Surrogate-model predictions

| compound | space group | system | functional | result |
|---|---|---|---|---|
| wurtzite GaN | - | Al–Na complex (Al_Ga–Na_i) | estimated HSE06 | pairing energy (neutral defects, positive means attraction) 0 eV |
| alpha-Al2O3 | R-3c | C on Al's site next to Fe on Al's site | estimated HSE06 | pairing energy ((C_Al-Fe_Al)^{4-} formed from C_Al^{3-} + Fe_Al^{-}, positive means attraction) 0.53 eV |
| zinc-blende GaAs | F-43m | Ga on As's site next to interstitial Ni | estimated HSE06 | pairing energy ((Ga_As-Ni_i)^{2-} formed from Ga_As^{2-} + Ni_i^{0}, positive means attraction) 0.47 eV |
| Si2N2O | Cmc21 | Zr on Si's site next to interstitial C | ML-predicted HSE06 | pairing energy ((Zr_Si-C_i)^{-} formed from Zr_Si^{0} + C_i^{-}, positive means attraction) 1.06 eV |
| cubic Y2O3 | - | N–Na complex (N_i–Na_i) | ML-estimated HSE06 | pairing energy ((N_i-Na_i)^{-} formed from N_i^{2-} + Na_i^{+}, positive means attraction) 0.9 eV |
| β-Ga2O3 | C2/m, monoclinic | Ga–Mo complex (Ga_O–Mo_Ga) | ML-estimated HSE06 | pairing energy ((Ga_O-Mo_Ga)^{5+} formed from Ga_O^{3+} + Mo_Ga^{2+}, positive means attraction) -1.29 eV |
| monoclinic HfO2 | P21/c, monoclinic | Ba–Fe complex (Ba_Hf–Fe_i) | surrogate HSE06 | pairing energy ((Ba_Hf-Fe_i)^{4+} formed from Ba_Hf^{0} + Fe_i^{4+}, positive means attraction) 0.33 eV |
| 4H-SiC | - | P–Pt complex (P_Si–Pt_Si) | ML-HSE06 | pairing energy ((P_Si-Pt_Si)^{0} formed from P_Si^{+} + Pt_Si^{-}, positive means attraction) 0.54 eV |
| alpha-Ge | - | Cl–N complex (Cl_Ge–N_i) | ML-estimated HSE06 | pairing energy ((Cl_Ge-N_i)^{0} formed from Cl_Ge^{+} + N_i^{-}, positive means attraction) 1.85 eV |
| InGaZnO4 | P2/m | N on O's site next to Sr on Zn's site, an ordered alloy | ML-predicted HSE06 | pairing energy ((N_O-Sr_Zn)^{5+} formed from N_O^{5+} + Sr_Zn^{0}, positive means attraction) 0.08 eV |
| cubic C | Fd-3m, cubic | O–Te complex (O_C–Te_C) | ML-HSE06 | pairing energy ((O_C-Te_C)^{-} formed from O_C^{-} + Te_C^{0}, positive means attraction) 5.73 eV |
| diamond cubic Si | Fd-3m | interstitial Fe next to interstitial Fe | estimated HSE06 | pairing energy (Fermi energy at the valence band edge, positive means attraction) 0 eV |
| 2H-WSe2 | P63/mmc | vacancy of Se next to interstitial Na | ML-estimated HSE06 | pairing energy ((V_Se-Na_i)^{0} formed from V_Se^{-} + Na_i^{+}, positive means attraction) 0.84 eV |
| CaF2 | Fm-3m | Nb on Ca's site next to interstitial F | ML-predicted HSE06 | pairing energy (neutral defects, positive means attraction) 6.08 eV |
| tungstenite (WS2) | P63/mmc, hexagonal | Cl–Cr complex (Cl_S–Cr_i) | estimated HSE06 | pairing energy ((Cl_S-Cr_i)^{0} formed from Cl_S^{0} + Cr_i^{0}, positive means attraction) 0.48 eV |
| wurtzite BeO | #186 | pair made of an Ag-on-Be substitution and an interstitial Na atom | estimated HSE06 | pairing energy ((Ag_Be-Na_i)^{0} formed from Ag_Be^{-} + Na_i^{+}, positive means attraction) 1.11 eV |